Q: What does ML-r2SCAN+rVV10 give for a-Si12.6Ga11Zn9In6.7O60.7 (remark: a learned potential made the glass)?
A: The formation energy is -2.23 eV/atom.

Task: estimate the ML-r2SCAN with HSE06 band edges result for a substitutional Ti impurity at the Ta site in strontium gallium tantalate (I4/m) (growth conditions giving the lowest defect formation energy) (remark: further charges may be stable).
Answer: formation energy with Fermi level in mid gap -0.70 eV

Task: estimate the ML-r2SCAN result for CaNi2Zn5 (Immm).
Answer: plasma frequency 5.44 eV

Q: What does ML-HSE06 give for PdSeS2 (C2/c)?
A: The estimated band gap is 1.27 eV.

Task: estimate the ML-r2SCAN+rVV10 result for the (001) surface of Eu3Cr2S4F4 (I4/mmm).
Answer: work function 4.43 eV

Task: estimate the ML-HSE06+SOC result for In0.125Ga0.875As0.6875P0.3125/Zn0.625Cd0.375S, pseudomorphic on Ge(110) (remark: this method failed a lab check).
Answer: electron barrier from the first layer into the second -0.23 eV

Q: What does ML-r2SCAN give for β-Ga2O3(100) with a ScPd2Ga overlayer?
A: The interface energy is -1.73 J/m².

Task: estimate the ML-r2SCAN+rVV10 result for Ba2CdCaO2Te2 (P3m1).
Answer: formation energy -2.18 eV per atom

Task: estimate the ML-HSE06+SOC result for In0.9375Ga0.0625As0.1875P0.8125/magnesium sulfide, pseudomorphic on GaAs(110) (remark: this method failed a lab check).
Answer: electron barrier from the first layer into the second 0.82 eV

Q: What does ML-r2SCAN+U give for AgCoF4 (P2_1/c)?
A: The mean electron effective mass is 10.4 electron masses.

Task: estimate the ML-r2SCAN result for Mn3SnB (Pm-3m).
Answer: formation energy -0.09 eV per atom

Task: estimate the ML-r2SCAN result for the (102) surface of AuPt2Ge2 (P2_1/c).
Answer: work function 4.85 eV

Task: estimate the ML-r2SCAN with HSE06 band edges result for a substitutional K impurity at the Ba site in BaSrZn2O2Se2 (P3m1) (growth conditions giving the lowest defect formation energy) (remark: further charges may be stable).
Answer: formation energy with Fermi level in mid gap 0.35 eV

Task: estimate the ML-r2SCAN result for Ti2Pd9Sn (P4/mmm).
Answer: plasma frequency 2.18 eV

Q: What does ML-r2SCAN+rVV10 give for Nb(110) on TaN-ended TaN(11−21) (ε-TaN structure) (remark: this method failed a lab check)?
A: The work of separation is 3.78 J/m².

Q: What does ML-r2SCAN+rVV10 with HSE06 band edges give for the rhombohedral KPrS2(10-14)/rhombohedral NaScO2(10-14) heterojunction (remark: 4f levels left out)?
A: The valence offset (film less substrate) is 1.11 eV.